Approximate values: calculated results with some random noise added.

Result for P on Si's site next to S on Si's site in diamond cubic Si (Fd-3m), approximate HSE06 level, Eb (positive = bound) for neutral pair from neutral constituents: 1.39 eV.
[approximate r2SCAN+rVV10] The unrelaxed work of separation W_sep for monolayer MoTe2 supported on TaSe2 is about 0.26 J m⁻².
In this work, the metastable Ec − ε(-2/-1) for the F_{O}–Ta_{Hf} pair in ordered Hf0.5Zr0.5O2 (Pc, monoclinic, ordered alloy) at the approximate HSE06 level is about 0.66 eV.
Approximate r2SCAN predicts the E_seg (relative to bulk GaAs) for sulfur substituted for arsenic or phosphorus at the interface between In0.5Ga0.5P and the GaAs(001) substrate (2D concentration of 1.56×10¹⁴ atoms per cm²) to be -0.21 eV.
The table lists the approximate r2SCAN E(dopant in AlAs) − E(dopant in GaAs) for the Bi-on-As substitutional defect at the interface of AlAs on (001)-oriented GaAs (2D concentration of 1.56×10¹⁴ atoms per cm²) as 0.40 eV.
Density functional theory with approximate r2SCAN (VASP, relaxed) puts the E_seg (bulk → site) for the P-for-Ge substitution at plane 4, site 3 (1 Ge + 3 Si coordination) in a-Ti0.50(Si,Ge)0.50-on-Si0.5Ge0.5 contact sample 6 at -0.77 eV.
When the B_{C}–C_{i} pair in 4H-silicon carbide is treated with approximate HSE06, the Eb (positive = bound) for neutral pair from neutral constituents is about 2.03 eV.
